Surrogate-model predictions

sphalerite zinc selenide, Se vacancy neighboring K in an interstitial position by estimated hybrid DFT (HSE06) => complex binding energy (V_Se^{-2} + K_i^{+1} ⇌ (V_Se–K_i)^{-1}, positive = bound) 1.37 eV
ordered Hf0.5Zr0.5O2 (Pc), Co in an interstitial position neighboring a native Hf interstitial, atomically ordered alloy by ML-estimated hybrid DFT (HSE06) => complex binding energy (Co_i^{0} + Hf_i^{0} ⇌ (Co_i–Hf_i)^{0}, positive = bound) 0.73 eV
CuAu-I ordered In0.5Ga0.5As, substitutional Ta impurity at the Ga site neighboring a substitutional Zr impurity at the In site, atomically ordered alloy by estimated hybrid DFT (HSE06) (remark: shallow levels aren't counted) => (+3/+2) level's depth below the conduction band minimum 0.52 eV
monoclinic hafnium oxide (P2_1/c), substitutional Ag impurity at the Hf site neighboring a substitutional Ta impurity at the Hf site by estimated hybrid DFT (HSE06) (remark: shallow levels aren't counted) => (0/−1) level relative to the valence band maximum 1.5 eV
low quartz (silica), substitutional Sn impurity at the Si site neighboring an O vacancy by estimated hybrid DFT (HSE06) (remark: shallow levels aren't counted) => (+2/0) level relative to the valence band maximum 2.13 eV
zinc-blende ZnS (F-43m), Ti on Zn's site next to interstitial K by ML-estimated hybrid DFT (HSE06) (remark: shallow levels aren't counted) => (+1/0) level relative to the valence band maximum 2.83 eV
wurtzite zinc oxide, diffusion of Zn-site Fe via Zn vacancies, q=-1 by surrogate DFT (r2SCAN) => migration barrier 1.08 eV
monoclinic ZrO2 (P21/c), Ge on Zr's site next to interstitial Cu by ML-estimated hybrid DFT (HSE06) => complex binding energy (Ge_Zr^{-2} + Cu_i^{-1} ⇌ (Ge_Zr–Cu_i)^{-3}, positive = bound) 0.3 eV
θ-alumina, substitutional Mg impurity at the Al site neighboring a substitutional Sn impurity at the Al site by estimated hybrid DFT (HSE06) => complex binding energy (EF at the CBM, positive = bound) -0.3 eV
beta-Ga2O3 (C2/m), Cl on O's site next to Se on O's site by ML-predicted hybrid DFT (HSE06) (remark: shallow levels aren't counted) => (+5/+3) level relative to the valence band maximum 0.47 eV
IGZO (InGaZnO4) (P2/m), substitutional Mg impurity at the Ga site neighboring a substitutional N impurity at the O site, atomically ordered alloy by surrogate hybrid DFT (HSE06) (remark: shallow levels aren't counted) => (+4/+3) level relative to the valence band maximum 0.66 eV
cubic calcium fluoride, substitutional N impurity at the F site neighboring a native F interstitial by ML-predicted hybrid DFT (HSE06) => complex binding energy (N_F^{+2} + F_i^{-1} ⇌ (N_F–F_i)^{+1}, positive = bound) 3.17 eV
4H-SiC (P63mc), Al on C's site next to N on Si's site by surrogate hybrid DFT (HSE06) (remark: shallow levels aren't counted) => (−1/−2) level relative to the valence band maximum 3.07 eV
α-tin monoxide (P4/nmm), substitutional C impurity at the Sn site neighboring Na in an interstitial position by ML-predicted hybrid DFT (HSE06) => complex binding energy (neutral pair from neutral constituents, positive = bound) 0.61 eV
α-gallium nitride, substitutional P impurity at the Ga site neighboring Cr in an interstitial position by ML-estimated hybrid DFT (HSE06) (remark: shallow levels aren't counted) => (+1/0) level relative to the valence band maximum 2.71 eV
β-Si3N4 (P63/m), Si on N's site next to Zn on Si's site by ML-hybrid DFT (HSE06) => complex binding energy (neutral pair from neutral constituents, positive = bound) 6.06 eV
carbon (C) (Fd-3m), substitutional Ge impurity neighboring K in an interstitial position by estimated hybrid DFT (HSE06) => complex binding energy (Ge_C^{0} + K_i^{+1} + 2 e⁻ ⇌ (Ge_C–K_i)^{-1}, positive = bound) -0.1 eV
rhombohedral lanthanum aluminate (R-3c), substitutional Be impurity at the La site neighboring a substitutional Zn impurity at the La site by estimated hybrid DFT (HSE06) (remark: shallow levels aren't counted) => (−1/−2) level relative to the valence band maximum 0.94 eV
hexagonal boron nitride, diffusion of N-site Cl via N vacancies, q=+3 by estimated DFT (r2SCAN) => migration barrier 5.23 eV
zinc-blende ZnTe, P_i migration, q=-1 by surrogate DFT (r2SCAN) => migration barrier 0.62 eV
periclase (magnesium oxide), substitutional B impurity at the Mg site neighboring a native Mg interstitial by ML-estimated hybrid DFT (HSE06) => complex binding energy (B_Mg^{+1} + Mg_i^{+2} ⇌ (B_Mg–Mg_i)^{+3}, positive = bound) 0.43 eV
zinc-blende gallium arsenide, C_i migration, q=-1 by ML-predicted DFT (r2SCAN) => migration barrier 0.83 eV
2H-molybdenum disulfide (P6_3/mmc), substitutional P impurity at the S site neighboring a substitutional Sc impurity at the Mo site by ML-estimated hybrid DFT (HSE06) => complex binding energy (P_S^{-1} + Sc_Mo^{-1} + 2 h⁺ ⇌ (P_S–Sc_Mo)^{0}, positive = bound) 0.36 eV
zircon-type hafnium silicate, diffusion of O-site Se via O vacancies, q=+2 by ML-estimated DFT (r2SCAN) => migration barrier 2.98 eV